Machine-learning estimates, not calculations

| Crystal | Method | Remark | Ideal work of separation [J/m^2] |
|---|---|---|---|
| P63/mmc AuSn(10-11) on Immm Na2PtO2(011) | ML-predicted r²SCAN+rVV10 | this method failed a lab check: work of separation | 0.84 |
| Cu2MgSiSe4(010)/AgCuS(001) | ML-predicted r²SCAN+rVV10 | - | 0.75 |
| NbSe2(0001)/tetragonal MoO2(001) | ML-predicted r²SCAN+rVV10 | - | 1.08 |
| Pm-3m RbCaF3(100) on Fm-3m K2S(110) | ML-predicted r²SCAN+rVV10 | - | 0.58 |
| LaBi(100)/MoP2(010) | ML-predicted r²SCAN+rVV10 | - | 1.23 |
| ZrMo2(100)/SrMg2As2(0001) | ML-predicted r²SCAN+rVV10 | this method failed a lab check: work of separation | 2.09 |
| TaSb2(10-1)/HfW2(111) | ML-predicted r²SCAN+rVV10 | - | 3.01 |
| hexagonal La(0001)/SnSe2(0001) | ML-predicted r²SCAN+rVV10 | this method failed a lab check: work of separation | 3.01 |
| Rb2P3(111)/SrTiO3(100) | ML-predicted r²SCAN+rVV10 | - | 0.78 |
| Cu3Sn(100)/MgAg(111) | ML-predicted r²SCAN+rVV10 | - | 1.84 |
| MgPd(110)/monoclinic MoO2(10-1) | ML-predicted r²SCAN+rVV10 | - | 1.6 |
| Ni2In3(10-10)/BaZnO2(10-10) | ML-predicted r²SCAN+rVV10 | this method failed a lab check: work of separation | 1.31 |